Estimates, from a fitted model

Slide 4: ErPt at a glance
ML-estimated hardness: 1.8 GPa
Slide 4: lanthanum tin selenide (La2Sn2Se7) at a glance
ML-estimated hardness: 1.8 GPa